Rough figures, taken from calculations and perturbed at random.

The hole barrier obtained with approximate r2SCAN+rVV10 with HSE06 band edges for cubic La2Hf2O7(110) with a cubic Sc3InN(110) overlayer (remark: this method failed a lab check: a barrier's change between two metals on one substrate) is 4.6 eV.
Density functional theory with approximate HSE06 puts the segregation energy (from the interior of Ge) for interstitial lithium at the interface of Si0.5Ge0.5 grown on (001)-oriented germanium (1.55×10¹⁴ per cm²) (remark: the alloy is an ordered stand-in) at 0.0 eV.
The hole barrier from the lower sheet into the upper for HfSe2/GaSe bilayer (remark: this method failed a lab check: barrier for holes), according to approximate r2SCAN+rVV10 with HSE06 band edges, is about 0.00 eV.
The short answer is that the approximate r2SCAN+rVV10 with HSE06 band edges electron barrier for hexagonal CdBr2(0001) [4H polytype] with a cubic Ac(111) overlayer (remark: this method failed a lab check: a barrier's change between two metals on one substrate) is 0.23 eV.
In approximate HSE06+SOC, the hole barrier from the first layer into the second associated with the InSb/InAlSb (In fraction 0.75) heterojunction on a (110) InP0.1875Sb0.8125 substrate is about 0.1 eV.
The entry for F as an interstitial at the interface of GaAs on Ge(001) (1.55×10¹⁴ per cm²) records the approximate HSE06 segregation energy (from the interior of Ge) as -0.45 eV.
